Approximate values from a learned model.

When a-SiO2/(Lu,La)Ox/a-HfO2 (Lu:La = 50:50 in the interlayer) is calculated with ML-r2SCAN meta-GGA (remark: a learned potential made the glass; this method failed a lab check; the HfO2 is largely crystalline), the threshold shift is -0.449 V.
When a S-site vacancy in Ce3 Na4 Np1 S8 (#166) (at the defect's most favorable μ limit) is calculated with ML-r2SCAN with HSE06 band edges (remark: further charges may be stable), the formation energy with Fermi level in mid gap is 1.15 eV.
We ran ML-r2SCAN meta-GGA on a neutral O-site vacancy in chromium(III) molybdate (Cr2Mo3O12) (#148) (oxygen-rich environment) and found that its formation energy is 4.53 eV.
We ran ML-r2SCAN+rVV10 with HSE06 band edges on Fm-3m TiC(100) on C2/c Ta2O5(100) (remark: this method failed a lab check) and found that its electron barrier is 1.29 eV.
When Ba1 H3 O6 Te2(20-1) surface (#15) is calculated with ML-r2SCAN meta-GGA, the ionization energy is 5.99 eV.
When the (102) facet of cadmium thioindate (CdIn2S4) (#82) is calculated with ML-r2SCAN+rVV10, the surface energy is 0.68 J/m².
We ran ML-r2SCAN+rVV10 on a Tl(0001)/PdCoO2(01−12) stack (remark: this method failed a lab check) and found that its work of separation is 1.33 J/m².
When P4/mmm FePt(001) on F-43m TiCoSb(110), fit 3 is calculated with ML-r2SCAN+rVV10 (remark: this method failed a lab check), the work of separation is 3.67 J/m².
When Bi and Lu on each other's sites in Lu3Sc2Bi3O8F8 (C2) (charge: 0) is calculated with ML-r2SCAN meta-GGA, the energy to exchange two nearby atoms is 0.52 eV.
When silicon yttrium oxynitride glass (Si0.85Y0.15O1.784N0.094) is calculated with an ML model of a learned potential, the density is 2.66 g/cm³.
When Ga9 La1 Mg7 O48 Si7 Y8 (#2) is calculated with ML-r2SCAN meta-GGA, the electronic permittivity by r2SCAN is 3.50.
When an IrTe2 contact to 1L MoS2 is calculated with ML-r2SCAN+rVV10, the unrelaxed work of separation is 0.30 J/m².
When Nb0.84Ta0.09Ti0.07Ox glass is calculated with ML-r2SCAN+rVV10 (remark: a learned potential made the glass), the formation energy is -2.89 eV/atom.
When C2 Hf2 N1 O2 Zr2 (#166) is calculated with ML-r2SCAN meta-GGA, the formation energy is -2.10 eV per atom.
When a S substitutional on Bi in Ba4 Bi2 O1 (#107) (at the defect's most favorable μ limit) is calculated with ML-r2SCAN+rVV10 with HSE06 band edges (remark: further charges may be stable), the formation energy with Fermi level in mid gap is 0.27 eV.
When Cs1 Ge2 Ir2(101) surface (#139) is calculated with ML-r2SCAN+rVV10, the work function is 3.59 eV.
When W0.83Zr0.1Ta0.07Ox glass is calculated with ML-r2SCAN+rVV10 (remark: a learned potential made the glass), the Young's modulus is 42.3 GPa.
When InN(11-20) grown on Li2PdO2(001) is calculated with ML-r2SCAN+rVV10 (remark: this method failed a lab check), the work of separation is 1.29 J/m².
When Co13Ru16 (P42/mnm) is calculated with ML-r2SCAN, quasi-harmonic to first order, the mean linear thermal expansion at 300 K by r2SCAN is 9.4 10⁻⁶/K.
We ran ML-r2SCAN meta-GGA on antiperovskite Nd3InC and found that its plasma frequency is 1.49 eV.
When rubidium hexafluoroarsenate(V) (RbAsF6) (#166) is calculated with ML-r2SCAN meta-GGA, the electron effective mass is 0.86 electron masses.
When B1 Cl5 F8 Ni3 Sn2(20-1) surface (#15) is calculated with ML-r2SCAN+U+rVV10, the ionization energy is 7.19 eV.
When Mn17Fe12 (I-43m) is calculated with ML-r2SCAN meta-GGA, the plasma frequency is 1.56 eV.
When La4 Pd3 Rh1 (#25) is calculated with ML-r2SCAN meta-GGA, the bulk modulus is 72 GPa.
When Cr2 N1 Zn2(0001) surface (#164) is calculated with ML-r2SCAN meta-GGA, the work function is 4.58 eV.
When the β-(AlxIn1−x)2O3 (x = 0.75)–β-AlGaO3 heterointerface (substrate: β-In0.25Ga1.75O3(−201)) is calculated with an ML model of a dielectric-dependent hybrid with spin–orbit coupling (remark: this method failed a lab check), the electron barrier from the first layer into the second is -0.25 eV.
We ran ML-r2SCAN+rVV10 with HSE06 band edges on Ta2O5(100) contacted by LaPt2(110), fit 2 (remark: this method failed a lab check) and found that its electron barrier is 0.49 eV.
We ran ML-r2SCAN meta-GGA on Cs3 S10 Sc3 Ti2(010) surface (#8) and found that its surface energy is 0.41 J/m².
When a-SiO2/(B,Ge)Ox/a-HfO2 (B:Ge = 75:25 in the interlayer) is calculated with ML-r2SCAN meta-GGA (remark: a learned potential made the glass; this method failed a lab check; the HfO2 is largely crystalline), the threshold shift is -0.151 V.
We ran ML-r2SCAN+rVV10 with HSE06 band edges on ZnSnSb2(110) contacted by FeCo(110) (remark: this method failed a lab check) and found that its electron barrier is 0.14 eV.
We ran ML-r2SCAN with HSE06 band edges on the Y2Au/diamond(110) metal-semiconductor junction (remark: this method failed a lab check) and found that its electron barrier is 4.24 eV.
When Au1 Pr1 Te2 (#57) is calculated with ML-HSE06 hybrid DFT, the formation energy is -1.15 eV per atom.